To the reader: each result here is what a machine-learned model estimates the named functional would give, not a calculation or measurement. Some random noise has been added.

What does surrogate HSE06 give for the attachment energy (one extra neutral interstitial joining a neutral cluster, positive if bound) of the defect in germanium made by adding the W_i defect to a single ZnV defect? 3.0 eV.
With exchange and correlation described by surrogate HSE06, the neutral-interstitial binding energy for the complex formed when an extra Fe atom between lattice sites joins a single Al2V defect in Ge (Fd-3m) is 2.6 eV.
Within the surrogate r2SCAN+rVV10 approximation, the interfacial work of separation (both surfaces relaxed, impurity retained by the one that binds it more strongly) for Pd(111) deposited over Mn at 4.5 atoms per nm² on tetragonal zirconia-type HfO2(101) (remark: this method failed a lab check: a work of adhesion's change between two substrates) takes the value 1.6 J/m².
[surrogate HSE06] The defect binding energy (pair and separate parts all uncharged, positive means bound) for AlN (P63mc) containing the Fe interstitial and a single Cl interstitial as nearest neighbours is 3.0 eV.
